Surrogate-model predictions for possibly hypothetical materials (not simulated directly)

When the interface of β-In$_{0.5}$Al$_{1.5}$O$_3$ with β-In$_{0.25}$Al$_{0.75}$GaO$_3$, ($\bar{2}$01) orientation, at the in-plane lattice constant of β-Ga$_2$O$_3$ is calculated with an ML model of a dielectric-dependent hybrid with spin–orbit coupling (remark: this method failed a lab check), the valence-band edge of the first layer above that of the second layer is -0.10 eV.

We ran an ML model of a dielectric-dependent hybrid with spin–orbit coupling on the interface of KNbO$_3$ with SrGe$_{0.5}$Hf$_{0.5}$O$_3$, (001) orientation, at the in-plane lattice constant of KNb$_{0.75}$Sb$_{0.25}$O$_3$ (remark: this method failed a lab check) and found that its valence-band edge of the first layer above that of the second layer is 0.42 eV.

When BiAlO3/BaHf0.25Sn0.75O3 on PrScO3(001) is calculated with an ML model of a dielectric-dependent hybrid with spin–orbit coupling (remark: this method failed a lab check), the valence-band edge of the first layer above that of the second layer is 1.12 eV.

We ran an ML model of a dielectric-dependent hybrid with spin–orbit coupling on the interface of Pb$_{0.5}$Ba$_{0.5}$HfO$_3$ with Pb$_{0.5}$Sr$_{0.5}$TiO$_3$, (001) orientation, at the in-plane lattice constant of PrScO$_3$ (remark: this method failed a lab check) and found that its valence-band edge of the first layer above that of the second layer is -0.38 eV.